According to ML-r2SCAN+U, ScCu₄Mo₃F₂₁ [C2/c] (calculated at 300 K) has an isochoric heat capacity of 2.63 MJ/(m³ K).
According to ML-r²SCAN, AgCu₂GaO₄ [I-42m] (calculated at 300 K) has an isochoric heat capacity of 2.79 MJ/(m³ K).